Compound, Symmetry, Case, Method, Remark, Result
amorphous Ge₃₈Ga₉Sc₅S₄₈, -, -, ML-r2SCAN+D3, a learned potential made the glass, energy of formation (E_form) -0.35 eV per atom
barium zinc fluoride, No. 36, lithium substitutional on zinc (Li_{Zn}), ML-r2SCAN with HSE06 band edges, further charges may be stable, (0/−) thermodynamic transition level above the valence band edge 1.69 eV
CsTl3(SeO3)2, P-3, -, ML-DFT (r2SCAN), -, hole effective mass m_p* 1.44 mₑ
NaF (100)/ZnSiO₃ (110) heterostructure, -, -, ML-r2SCAN+rVV10 with HSE06 band edges, -, valence-band offset (NaF minus ZnSiO₃) -1.10 eV
amorphous Ta76Si19Al5 oxide, -, -, ML-r2SCAN+rVV10, a learned potential made the glass, formation energy relative to the pure elements -3.02 eV per atom
Ca₃MoRe₄O₂₀, No. 9, (010) slab, ML-DFT (r2SCAN), -, E_surf 0.32 J m⁻²
MnSiP₅, No. 12, germanium substitutional on phosphorus (Ge_{P}), ML-r2SCAN with HSE06 band edges, further charges may be stable, (+/0) thermodynamic transition level above the valence band edge 0.18 eV
Ca₆RuTe₂, No. 189, -, ML-r2SCAN+rVV10, -, intraband plasma frequency 1.42 eV
ZrPd₆Rh, No. 123, (201) slab, ML-DFT (r2SCAN), -, E_surf 1.79 J m⁻²
K₂HgH₄Ru₂Cl₁₈, No. 14, -, ML-r2SCAN+rVV10, -, predicted VBM–CBM gap 0.68 eV
amorphous As₄₁Si₅Se₅₄, -, -, ML-r2SCAN+D3, a learned potential made the glass, energy of formation (E_form) -0.07 eV per atom
largely disordered BaRu on amorphous HfO2 with 2 O/nm² between them, -, -, ML-DFT (r2SCAN), a learned potential made the glass, unrelaxed work of separation 2.71 J m⁻²
Fe₃Ru₈, No. 12, (101̄) slab, ML-DFT (r2SCAN), -, E_surf 2.76 J m⁻²
"SiO₂/HfO₂ (amorphous, oxide dipole layer with V/Sr = 50/50)", -, -, ML-DFT (r2SCAN), a learned potential made the glass; this method failed a lab check; the HfO2 is largely crystalline, ΔV_th -0.637 V
NaCe3GeS7, P63, at 300 K, ML-DFT (r2SCAN), -, lattice contribution to thermal conductivity in the isotopically pure limit 1.97 W/m·K
ZnSe (100) with a Hf₅Te₄ (110) overlayer, -, -, ML-r2SCAN+rVV10, this method failed a lab check, work of separation per unit area 0.74 J m⁻²
TiSnB₂Se₆, No. 12, temperature: 300, ML-r2SCAN+rVV10, -, "lattice contribution to the thermal conductivity at 300 K (directional average, single isotope per element, r2SCAN + BTE) 1.90 W/m·K"
Y₄AsPS₂, No. 10, -, ML-DFT (r2SCAN), -, intraband plasma frequency 4.73 eV
ReTi on amorphous HfO2 with 7 O/nm² between them, -, -, ML-DFT (r2SCAN), a learned potential made the glass; this method failed a lab check, metal gate effective work function 4.02 eV
amorphous 54.1SiO₂–17.1Al₂O₃–28.2MgO–0.6B₂O₃ (mol%), -, -, ML-r2SCAN+rVV10, a learned potential made the glass, tensile modulus 95 GPa
"Si (100) with a ThO₂ (111) overlayer, fit 2", -, -, ML-r2SCAN+rVV10, this method failed a lab check, work of separation per unit area 1.09 J m⁻²
amorphous Al0.48Si0.36Zr0.16O0.19N1.05, -, -, ML-r2SCAN+rVV10, a learned potential made the glass, formation energy relative to the pure elements -1.57 eV per atom
Na₂ZrTe₃, No. 12, "(302̄) slab, from the bulk band edges", ML-hybrid DFT (HSE06), -, ionization potential (IP) 4.98 eV
Au (111) on a La-ended La₂SiO₅ (010) substrate, -, -, ML-r2SCAN+rVV10, this method failed a lab check, interface separation energy 0.71 J m⁻²